Estimates, from a fitted model

Each compound, then its ML-estimated incompressibility [GPa]
Ge12LaOs4Sn2Ti6 | 140
La2HfSiO7 | 140
Hf0.95Y0.05O1.971 (hafnium yttrium oxide) | 200
NaBGe3S8 | 26
Nb2Te3O14 | 80
Al2Ga5N7 (aluminum gallium nitride) | 200
Cd0.71Be0.29Te (cadmium beryllium telluride) (F-43m) | 47
Zn0.74Fe0.18Mg0.08Al1.88Ga0.12O4 | 210
BiP5O14 | 50
Ti(WO4)2 | 79
P2Se8O3 | 14
Nb2AsB | 200
Nd3S3BrF8 | 47
TbGaO3 (terbium gallium oxide) | 190
Ti0.48V0.52 intermetallic (Im-3m) | 120
Mo2.06S1.5Se1.5 | 68